ZnGaRh (P4/nmm), (100) surface
functional: ML-r²SCAN
work function Φ: 4.42 eV

V₃O₇F (Cmm2), (100) surface
functional: ML-r²SCAN
IP: 8.36 eV

BiAg₂Rb₄As (Amm2)
functional: ML-r²SCAN
electronic dielectric permittivity ε_el (r2SCAN meta-GGA): 6.44

La3CuSnSe7 (P63), Mn on Sn's site
functional: ML-r2SCAN+rVV10 with HSE06 band edges
remark: further charges may be stable
(0/−) acceptor level above the valence band: 0.62 eV

BiB₂O₄F (P3₂)
functional: ML-HSE06
estimated band-gap energy: 5.96 eV

RbMgBrCl2 (P4/mmm)
functional: ML-r2SCAN+rVV10
estimated band-gap energy: 4.51 eV

SiO₂/HfO₂ (amorphous, oxide dipole layer with Pm/Lu = 75/25)
functional: ML-r²SCAN
remark: a learned potential made the glass; this method failed a lab check; the HfO2 is largely crystalline
ΔV_T: -0.476 V

Na₂Sb₄S₇ (P-1)
functional: ML-r2SCAN+rVV10
electron band mass: 0.69 m_e

V₃Ti₂O₁₀ (Pmn2₁)
functional: ML-HSE06, on the structure from r2SCAN+U
optical permittivity ε_opt: 6.57

a-SiC₀.₄₇₁ (mass density 1.719 g cm⁻³)
functional: ML-r2SCAN+rVV10
remark: a learned potential made the glass
formation energy relative to the pure elements: 0.43 eV atom⁻¹

P4/nmm HfSiS(001) on Ia-3 Y2O3(110)
functional: ML-r2SCAN+rVV10 with HSE06 band edges
remark: this method failed a lab check
electron barrier height: 3.41 eV

AuHf/amorphous ZrO₂ stack
functional: ML-r²SCAN
remark: a learned potential made the glass
unrelaxed work of adhesion: 3.51 J/m2